Machine-learning estimates, not calculations

{"compound": "ZnTe", "system": "+1 state of interstitial Mo, zinc-blende", "method": "ML-estimated r2SCAN", "migration barrier [eV]": 1.02}